Values estimated by a neural network for known or invented materials (not calculations)

According to ML-DFT-r2SCAN, Pd<sub>7</sub>SiSb<sub>2</sub> (I4/mmm) has a plasma frequency of 4.6 eV.
At the ML-r²SCAN+rVV10 with HSE06 band edges level, Fm-3m BaF2(110) on P-4m2 Si3Ge(110) [diamond structure (100)] shows a valence offset (film less substrate) of -6.0 eV.
At the ML model of the study of adsorption in HSE06 (starting from r²SCAN's structures) level, the Ti<sub>2</sub>Sb (010) surface (Pnma) shows an adsorption energy of CO by HSE06 of -3.1 eV.
According to ML-r²SCAN+rVV10, ML WSSe (S side down) in contact with Cu<sub>3</sub>Au(111) has a unrelaxed work of separation of 0.7 J/m².
At the ML-r²SCAN+rVV10 with HSE06 band edges level, a Sb(0001) coating on M′-fergusonite-type YTaO<sub>4</sub>(−111) shows an electron barrier of 2.0 eV.
At the ML-DFT-r2SCAN level, Ni<sub>6</sub>Co<sub>2</sub>Lu<sub>3</sub>Y (Imma) shows a plasma frequency of 2.8 eV.
At the ML-r²SCAN+rVV10 level, Au(001) on SrO(001) (rock salt structure) (remark: this method failed a lab check) shows a work of separation of 0.9 J/m².
According to ML-DFT-r2SCAN, Co<sub>4</sub>Mn<sub>4</sub>Si<sub>3</sub>Ge<sub>3</sub> (P3m1) has a bulk modulus of 152 GPa.